Surrogate-model predictions

crystal & space group & case & theory & result \\
\hline
alpha-quartz GeO2 & - & silicon–indium defect pair (Si_Ge–In_Ge) & surrogate HSE06 & binding energy (positive if they attract) (In_Ge(-1) + Si_Ge(0) → In_Ge–Si_Ge(-1)) 0.13 eV \\
4H-SiC & - & manganese–arsenic defect pair (Mn_i–As_Si) & ML-estimated HSE06 & binding energy (positive if they attract) (As_Si(+1) + Mn_i(+2) → As_Si–Mn_i(+3)) -1.05 eV \\
beta-Ga2O3 & - & scandium–molybdenum defect pair (Sc_Ga–Mo_Ga) & ML-estimated HSE06 & binding energy (positive if they attract) (Mo_Ga(+3) + Sc_Ga(0) → Mo_Ga–Sc_Ga(+3)) 0 eV \\
monoclinic HfO2 & #14 & silicon–carbon defect pair (Si_Hf–C_Hf) & ML-estimated HSE06 & binding energy (positive if they attract) (between neutral defects) 1.17 eV \\
alpha-quartz SiO2 & #154 & yttrium–nitrogen defect pair (Y_Si–N_O) & estimated HSE06 & binding energy (positive if they attract) (N_O(+1) + Y_Si(0) → N_O–Y_Si(+1)) 2.36 eV \\
InGaZnO4 & #10 & gallium–calcium defect pair (Ga_Zn–Ca_Zn), chemically ordered alloy & ML-HSE06 & binding energy (positive if they attract) (Fermi level at the valence band's top) -0.01 eV \\
Ge & - & rhenium–carbon defect pair (Re_Ge–C_Ge) & estimated HSE06 & binding energy (positive if they attract) (C_Ge(0) + Re_Ge(+1) → C_Ge–Re_Ge(+1)) 0.34 eV \\
m-ZrO2 & - & nickel–lithium defect pair (Ni_Zr–Li_Zr) & surrogate HSE06 & binding energy (positive if they attract) (between neutral defects) 1 eV \\
diamond cubic Si & Fd-3m & Ag on Si's site next to Au on Si's site & ML-estimated HSE06 & binding energy (positive if they attract) (between neutral defects) 1.72 eV \\
β-Si3N4 & - & yttrium–aluminum defect pair (Y_Si–Al_Si) & ML-predicted HSE06 & binding energy (positive if they attract) (Al_Si(-1) + Y_Si(-1) → Al_Si–Y_Si(-2)) -0.72 eV \\
alpha-Al2O3 & #167 & titanium–lithium defect pair (Ti_Al–Li_Al) & ML-HSE06 & binding energy (positive if they attract) (between neutral defects) 3.75 eV \\
cubic Y2O3 & Ia-3 & Ga on Y's site next to Si on Y's site & surrogate HSE06 & binding energy (positive if they attract) (between neutral defects) 0.72 eV \\
GaN & - & scandium–potassium defect pair (Sc_Ga–K_Ga) & estimated HSE06 & binding energy (positive if they attract) (between neutral defects) 0.18 eV \\
2H-WS2 & - & oxygen–boron defect pair (O_S–B_W) & ML-HSE06 & binding energy (positive if they attract) (between neutral defects) 0.16 eV \\
zinc-blende ZnS & F-43m & P on S's site next to Y on Zn's site & ML-estimated HSE06 & binding energy (positive if they attract) (P_S(0) + Y_Zn(+1) → P_S–Y_Zn(+1)) 0.34 eV \\
InP & - & molybdenum–fluorine defect pair (Mo_In–F_P) & ML-predicted HSE06 & binding energy (positive if they attract) (Fermi level at the conduction band's bottom) 1.01 eV \\